The numbers that follow are not calculations or measurements: all are machine-learned estimates of what the specified method would give. Some random noise has been added.

For reference, the ML-predicted HSE06 hybrid DFT total vacancy-dopant binding energy for the vacancy-dopant cluster BeMg3V in diamond-cubic Ge (No. 227) (remark: all defects neutral) is about 3.56 eV.
The ML-predicted HSE06 hybrid DFT functional places the pairing energy (neutral pair from neutral constituents, energy cost of separating the pair) for the complex formed by a Co atom occupying a Si lattice site and the vanadium interstitial in zinc-blende Si0.5Ge0.5 (ordered alloy phase) at 2.36 eV.
Question: For the complex formed when the Mn interstitial joins a cluster of three Bi substituted next to a vacancy in diamond cubic silicon (Fd-3m), what is the trap binding energy (last interstitial only, all species neutral, positive if trapped) in ML-predicted HSE06 hybrid DFT? Answer: 1.3 eV.
Note that the ML-predicted HSE06 hybrid DFT total binding energy (energy released on assembling the neutral cluster from isolated neutral defects) for a cluster of two S and two Ga substituted next to a vacancy in diamond-cubic germanium (Fd-3m) is about 5.6 eV.
The ML-predicted HSE06 hybrid DFT number for the complex binding energy for neutral pair from neutral constituents (positive = bound) of a vacancy of Si next to vanadium on Si's site in diamond cubic Si (Fd-3m) is 2.7 eV.
When a monovacancy with three As substituted in its first shell in silicon-I with one Al atom in an interstitial position attached is treated with ML-predicted HSE06 hybrid DFT, the incremental binding energy (separate cluster and interstitial minus the combined complex, all neutral) is 5.0 eV.
Using ML-predicted HSE06 hybrid DFT, we find that the binding energy of the complex for neutral defects (isolated defects minus complex) for Mg incorporated on the Si sublattice adjacent to a Mn interstitial in zinc blende SiGe (ordered alloy structure) is 1.6 eV.
For Pd on Ge's site next to Sn on Si's site in zinc-blende SiGe (F-43m, an ordered alloy), the binding energy of the complex (neutral pair from neutral constituents, positive = bound) expected from ML-predicted HSE06 hybrid DFT is 0.4 eV.
For the stepwise interstitial binding energy for the B_i defect trapped by a vacancy whose nearest neighbours include one In in Ge (remark: all defects neutral), the ML-predicted HSE06 hybrid DFT value is 4.8 eV.
